Estimates for ideal, clean interfaces

Q: What does ML-estimated r²SCAN+rVV10 give for Im-3m Li(111) on I4/mmm Sr4As2O(101) (remark: this method failed a lab check: work of separation)?
A: The work of interfacial separation is 0.86 J m⁻².

Task: estimate the ML-estimated r²SCAN+rVV10 result for V<sub>2</sub>C (010) [Pbcn] on TiRu (100) [Pm-3m].
Answer: work of interfacial separation 4.67 J m⁻²

Q: What does ML-estimated r²SCAN+rVV10 give for Cmce Ga(001) on Fm-3m NaF(100) (remark: this method failed a lab check: work of separation)?
A: The work of interfacial separation is 0.31 J m⁻².

Q: What does ML-estimated r²SCAN+rVV10 give for Fm-3m Na2O(111) on Fd-3m Ag2MoO4(111)?
A: The work of interfacial separation is 0.84 J m⁻².

Q: What does ML-estimated r²SCAN+rVV10 give for R-3m NiCl2(0001) on Pnma SrHfO3(010)?
A: The work of interfacial separation is 0.48 J m⁻².

Q: What does ML-estimated r²SCAN+rVV10 give for SiGe (110) [F-43m] on YScO<sub>3</sub> (001) [Pnma]?
A: The work of interfacial separation is 1.95 J m⁻².

Task: estimate the ML-estimated r²SCAN+rVV10 result for R-3c Ni3C(11-23) on Fm-3m CaF2(111) (remark: this method failed a lab check: work of separation).
Answer: work of interfacial separation 0.61 J m⁻²

Q: What does ML-estimated r²SCAN+rVV10 give for the AgMg (110)/ZnAl<sub>2</sub>O<sub>4</sub> (001) interface (remark: this method failed a lab check: a work of adhesion's change between two substrates)?
A: The work of separation (WoS) is 1.35 J m⁻².

Task: estimate the ML-estimated r²SCAN+rVV10 result for Fm-3m Al(100) on Immm Na2PtO2(011) (remark: this method failed a lab check: work of separation).
Answer: work of interfacial separation 0.61 J m⁻²

Q: What does ML-estimated r²SCAN+rVV10 give for Fm-3m LaH2(111) on I4/mmm In(001)?
A: The work of interfacial separation is 1.37 J m⁻².

Q: What does ML-estimated r²SCAN+rVV10 give for Al (110) [Fm-3m] on YMg (100) [Pm-3m]?
A: The work of interfacial separation is 2.17 J m⁻².

Task: estimate the ML-estimated r²SCAN+rVV10 result for CoPt (101) [P4/mmm] on Cu<sub>2</sub>GeTe<sub>3</sub> (101) [Imm2].
Answer: work of interfacial separation 1.86 J m⁻²

Q: What does ML-estimated r²SCAN+rVV10 give for C2/c SrGa4O7(100) on P42/mnm ZnF2(101)?
A: The work of interfacial separation is 1.51 J m⁻².

Q: What does ML-estimated r²SCAN+rVV10 give for I4/m Ba2CaWO6(110) on P4/nmm SmSF(001)?
A: The work of interfacial separation is 0.88 J m⁻².

Q: What does ML-estimated r²SCAN+rVV10 give for Pnma PrScO3(001) on P-3m1 CaMg2As2(10-11)?
A: The work of interfacial separation is 0.99 J m⁻².

Task: estimate the ML-estimated r²SCAN+rVV10 result for SrHfO<sub>3</sub> (001) [Pnma] on BiInO<sub>3</sub> (010) [Pna2<sub>1</sub>].
Answer: work of interfacial separation 2.53 J m⁻²